{"formula": "orthorhombic hafnium niobium germanide (HfNbGe₁₄)", "sg": "Cmmm, No. 65", "xc": "ML-r2SCAN", "L*": 83}
{"formula": "tetragonal Zn-La-Au compound ZnLaAu₂", "sg": "P4/mmm, No. 123", "xc": "ML-r2SCAN", "L*": 85}
{"formula": "tetragonal SiNi₅BiTe₂Pd₆", "sg": "I4mm, No. 107", "xc": "ML-r2SCAN", "L*": 80}
{"formula": "orthorhombic Mo₆Bi₉Co₃InTi₃", "sg": "Pmm2, No. 25", "xc": "ML-r2SCAN", "L*": 79}
{"formula": "orthorhombic Sr-Ni-In compound Sr₆NiIn₅", "sg": "Immm, No. 71", "xc": "ML-r2SCAN", "L*": 81}
{"formula": "rhombohedral La-Fe-Ni compound La₂FeNi", "sg": "R3m, No. 160", "xc": "ML-r2SCAN+rVV10", "L*": 80}
{"formula": "TaAs14Ga", "sg": "P4/mmm", "xc": "ML-r2SCAN", "L*": 83}
{"formula": "tetragonal Cu₄Sr₂Si₃Sb", "sg": "P4̄m2, No. 115", "xc": "ML-r2SCAN", "L*": 71}